{"formula": "trigonal AmFr3O6Sb2", "sg": "P-3m1, #164", "xc": "ML-r²SCAN", "hole mass [m_e]": 10.8}